- SrAlSn$_2$ in P4/nmm, #129: ML-r2SCAN meta-GGA intraband plasma frequency 4.58 eV
- Zn2MnTiP4O16 in P-1, T = 300 K: ML-r²SCAN+U isotope-pure lattice thermal conductivity (LTC) 2.41 W/(m K)
- In$_x$Ga$_{1-x}$Sb (x = 0.1875)/InAs$_{1-x}$P$_x$ (x = 0.875) interface on InP(001): ML-HSE06 + SOC (remark: this method failed a lab check) VBO (In$_{0.1875}$Ga$_{0.8125}$Sb relative to InAs$_{0.125}$P$_{0.875}$) 1.27 eV
- melt-quenched amorphous InSe (atomic ratio In:Se = 48:52): ML-r²SCAN with HSE06's shift (remark: a learned potential made the glass; this method failed a lab check) estimated band gap energy by the Tauc method 0.90 eV
- ZrSiS–α-In$_2$Se$_3$ monolayer (tetrahedral In down) interface: ML-r²SCAN+rVV10 with HSE06 band edges (remark: this method failed a lab check) Schottky barrier to the conduction band 0.77 eV
- PbSnO$_3$/BaZr$_x$Ge$_{1-x}$O$_3$ (x = 0.5) interface on BaTi$_{0.5}$Ge$_{0.5}$O$_3$(001): an ML model of a dielectric-dependent hybrid + SOC (remark: this method failed a lab check) VBO (PbSnO$_3$ relative to BaZr$_{0.5}$Ge$_{0.5}$O$_3$) 0.73 eV
- C$_2$H$_{14}$N$_6$O$_6$P$_2$Zn in Fdd2, #43, (011) facet: ML-r²SCAN+U VBM depth below vacuum 6.37 eV
- AuGa on 6H-SiC(000-1): ML-r2SCAN meta-GGA energy per unit interface area 1.56 J m⁻²
- Zr$_5$RhPb$_3$ in P6$_3$/mcm, #193, (0001) facet: ML-r2SCAN meta-GGA E$_{vac}$ − E$_F$ 3.46 eV
- Ca2OCl2 in R-3m: ML-HSE06 hybrid DFT estimated VBM–CBM gap 5.81 eV
- RbSeS in C2/c, #15, (31$\bar{1}$) facet, from the bulk band edges: ML-HSE06 hybrid DFT VBM depth below vacuum 4.75 eV
- Co$_5$Pd$_2$Al in Amm2, #38: ML-r2SCAN meta-GGA intraband plasma frequency 5.02 eV
- Rb$_3$V$_{11}$Bi$_4$Mo$_6$O$_{53}$ in P$\bar{1}$, #2, (101) facet, from the bulk band edges: ML-HSE06 hybrid DFT VBM depth below vacuum 8.13 eV
- melt-quenched amorphous Si$_{19.5}$Zr$_{12.1}$Y$_2$O$_{66.3}$: ML-r2SCAN meta-GGA (remark: a learned potential made the glass) static k value 9.0
- NaMoSeTe in P$\bar{1}$, #2: ML-r²SCAN+rVV10 shear modulus of elasticity 38.0 GPa
- Ba$_8$InOs$_6$C$_3$ in Cmcm, #63: ML-r2SCAN meta-GGA bulk modulus B 41.7 GPa
- melt-quenched amorphous WAsPTe (atomic ratio W:As:P:Te = 18:25:18:39): ML-r²SCAN with HSE06's shift (remark: a learned potential made the glass; this method failed a lab check) estimated band gap energy by the Tauc method 0.94 eV
- TiRu$_2$Ga$_2$ in I4/mmm, #139, (101) facet: ML-r2SCAN meta-GGA *H$_2$O adsorption energy ΔE from r2SCAN -0.76 eV
- amorphous La46Hf22Si20N12 oxide: ML-r²SCAN+rVV10 (remark: a learned potential made the glass) ΔE$_f$ -3.48 eV/atom
- AuIn$_2$(111)–InSe monolayer interface: ML-r²SCAN+rVV10 with HSE06 band edges (remark: this method failed a lab check) Schottky barrier to the conduction band 0.20 eV
- melt-quenched amorphous GeAsTe (atomic ratio Ge:As:Te = 27:5:68): ML-r²SCAN+D3 (remark: a learned potential made the glass) formation energy E$_f$ 0.07 eV/atom
- amorphous Ge29Sb20S51: ML-r²SCAN+rVV10 (remark: a learned potential made the glass) Young's modulus (Y) 26.5 GPa
- Sc5As4Se in Immm, (101) surface: ML-r²SCAN+rVV10 surface energy σ 1.06 J m⁻²
- MgRh$_2$O$_4$ in Pnma, #62, neutral O vacancy, oxygen chemical potential at its upper limit: ML-r2SCAN meta-GGA formation enthalpy 3.04 eV